# Machine-learning estimates

I2V3 [P-3m1] | ML-PBEsol + spin-orbit coupling | electron-phonon resistivity at 300 K 120 μΩ·cm